Values estimated by a neural network for known or invented materials (not first-principles results)

We ran ML-r²SCAN on trigonal Ba$_{3}$Cu$_{3}$Fe$_{5}$Pd$_{4}$Si$_{9}$ (P3m1) and found that its v$_{m}$ is 3.03 km/s. When hexagonal Al$_{3}$Cu$_{2}$IrMo$_{3}$ (P$\bar{6}$2m) is calculated with ML-r²SCAN, the v$_{m}$ is 3.54 km/s. We ran ML-r²SCAN on orthorhombic Ag$_{3}$Sn$_{2}$ (Amm2) and found that its v$_{m}$ is 1.61 km/s. We ran ML-r²SCAN on hexagonal As$_{2}$CuInSr$_{2}$ (P$\bar{6}$m2) and found that its v$_{m}$ is 2.70 km/s. We ran ML-r²SCAN on trigonal Al$_{5}$Cu$_{5}$SbTb$_{6}$Y$_{6}$ (P$\bar{3}$1m) and found that its v$_{m}$ is 2.62 km/s. We ran ML-r²SCAN on Ta2CrMn3 (R-3m) and found that its v$_{m}$ is 3.50 km/s. We ran ML-r2SCAN+rVV10 on Cs2CrHCl6 (I4/mmm) and found that its v$_{m}$ is 1.85 km/s. We ran ML-r²SCAN on Hf10Ti3Nb2Bi10 (P-3m1) and found that its v$_{m}$ is 2.05 km/s. We ran ML-r²SCAN on tetragonal Ag$_{6}$AuMg (P4/mmm) and found that its v$_{m}$ is 1.90 km/s. We ran ML-r2SCAN+rVV10 on rhombohedral La$_{4}$Se$_{3}$ (R$\bar{3}$m) and found that its v$_{m}$ is 2.31 km/s. We ran ML-r²SCAN on LaMgAl4 (F-43m) and found that its v$_{m}$ is 3.45 km/s. When trigonal Cu$_{2}$Pd$_{5}$Pt (P$\bar{3}$) is calculated with ML-r²SCAN, the v$_{m}$ is 2.34 km/s. We ran ML-r²SCAN on tetragonal SiTaZr (I4/mmm) and found that its v$_{m}$ is 3.19 km/s. We ran ML-r²SCAN on monoclinic RhW$_{2}$Y$_{2}$ (C2/m) and found that its v$_{m}$ is 2.42 km/s. When tetragonal ordered Sr$_{1.6}$Ca$_{2.4}$In$_{3}$Au (P4/mmm) is calculated with ML-r²SCAN, the v$_{m}$ is 2.15 km/s. When PSb3S6 (Cm) is calculated with ML-r2SCAN+rVV10, the v$_{m}$ is 1.94 km/s. We ran ML-r²SCAN on BaAg2NbS4 (I222) and found that its v$_{m}$ is 1.87 km/s. We ran ML-r²SCAN on tetragonal AlMgPt$_{2}$Y (I$\bar{4}$m2) and found that its v$_{m}$ is 2.03 km/s. When orthorhombic AgCaRh (Pnma) is calculated with ML-r²SCAN, the v$_{m}$ is 2.30 km/s. When tetragonal Au$_{2}$In$_{2}$Sr (P4/nmm) is calculated with ML-r²SCAN, the v$_{m}$ is 1.48 km/s. When trigonal Ag$_{3}$Ca$_{2}$Mg (P$\bar{3}$m1) is calculated with ML-r²SCAN, the v$_{m}$ is 1.88 km/s. When triclinic As$_{7}$Ca$_{15}$S$_{6}$Zr$_{2}$ (P$\bar{1}$) is calculated with ML-r²SCAN, the v$_{m}$ is 3.58 km/s. When tetragonal AuMnNiPd (I$\bar{4}$m2) is calculated with ML-r²SCAN, the v$_{m}$ is 2.51 km/s. We ran ML-r2SCAN+U on tetragonal CoMgRuS$_{6}$ (I$\bar{4}$2m) and found that its v$_{m}$ is 3.94 km/s.